Machine-learning estimates, not calculations

ML-estimated HSE06 gives Fe occupying one Al site immediately neighbouring Sn on the Al sublattice in wurtzite AlN an energy lowering upon pairing, Fe_Al(-1) + Sn_Al(-1) → Fe_Al–Sn_Al(-2) of -0.11 eV.
ML-HSE06 gives interstitial Li next to an O interstitial in α-Al2O3 a complex binding energy for total charge +2 of -0.16 eV.
estimated HSE06 predicts that a complex of scandium on the aluminum site and interstitial lithium in zinc-blende AlAs has a neutral binding energy of 0.13 eV.
ML-predicted HSE06 gives F_O + V_O complex in charge state +1 in Sc2O3 (space group Ia-3) (bixbyite) a kinetic barrier to long-range diffusion of 2.8 eV.